Estimated by a model fitted to DFT

La on Hf's site next to Lu on Hf's site in HfO2 [Pca21] was studied in estimated HSE06 (remark: shallow levels aren't counted), where its location of ε(+1/0) above the valence band edge equals 0.65 eV. Within ML-HSE06, interstitial Cl next to interstitial Cl in cubic diamond (C) (remark: shallow levels aren't counted) is found to have a transition level for +1/0 relative to the VBM of 2.53 eV. The Te_O substitutional defect adjacent to La occupying one Hf site in HfZrO4 [Pc] (an ordered alloy) was studied in ML-predicted HSE06 (remark: shallow levels aren't counted), where its position of the -1/-3 level above the VBM equals 5.29 eV. Within ML-HSE06, W occupying one Al site next to Zn occupying one Al site in rhombohedral LaAlO3 (remark: shallow levels aren't counted) is found to have a transition level above valence band (+3/+2) of 0.19 eV. Within ML-estimated HSE06, a nearest-neighbor pair of a nitrogen interstitial and a carbon atom occupying an oxygen site in ceria (CeO2) [Fm-3m] (remark: shallow levels aren't counted) is found to have a thermodynamic -1/-3 level above the valence band of 3.32 eV. A single Hf vacancy with the Cu_i defect as its nearest neighbour in HfSiO4 [I41/amd] was studied in surrogate HSE06 (remark: shallow levels aren't counted), where its 0/-1 ionization level above the VBM equals 1.86 eV. A nearest-neighbor pair of K at an In site and substitutional Ag on the In sublattice in cubic In2O3 was studied in surrogate HSE06 (remark: shallow levels aren't counted), where its energy of the +1/0 transition above the valence band top equals 0.49 eV. One Be atom in an interstitial position immediately neighbouring the Ge-on-Al substitution in alpha-Al2O3 was studied in estimated HSE06 (remark: shallow levels aren't counted), where its +3/+1 charge-state transition energy above the VBM equals 4.03 eV. A complex of P on the O site and Si substituting for Zr in monoclinic ZrO2 was studied in ML-estimated HSE06 (remark: shallow levels aren't counted), where its (+5/+3) level measured from the valence band maximum equals 2.18 eV. Within ML-predicted HSE06, Zr on the W site beside O in place of one S atom in tungstenite (WS2) [P63/mmc] (remark: shallow levels aren't counted) is found to have a transition level above valence band (0/-1) of 0.25 eV. Within ML-estimated HSE06, the Ag_Zn-Sc_Zn pair in wurtzite ZnO (remark: shallow levels aren't counted) is found to have a thermodynamic +1/0 level above the valence band of 0.72 eV. Within ML-estimated HSE06, the nearest-neighbour pair of one Be atom in an interstitial position and a single Li atom replacing Ti in rutile TiO2 (remark: shallow levels aren't counted) is found to have a ε(+1/-1) − E_V of 0.73 eV. Within ML-estimated HSE06, substitutional Pt on the Si site directly beside one Mn atom in an interstitial position in diamond cubic Si (remark: shallow levels aren't counted) is found to have a +1/0 thermodynamic level (from VBM) of 0.67 eV. A complex of substitutional tin on the aluminum sublattice and a missing aluminum atom in wurtzite AlN was studied in ML-predicted HSE06 (remark: shallow levels aren't counted), where its position of the -1/-2 level above the VBM equals 2.4 eV. Within ML-predicted HSE06, a nearest-neighbor pair of a W_Sc substitution and N on the O site in cubic Sc2O3 [Ia-3] (remark: shallow levels aren't counted) is found to have a thermodynamic charge transition level (-1/-2) from the valence band of 5.41 eV. Within ML-estimated HSE06, Ge on Si's site next to interstitial H in orthorhombic Si2N2O (remark: shallow levels aren't counted) is found to have a transition level above valence band (+1/-1) of 3.46 eV.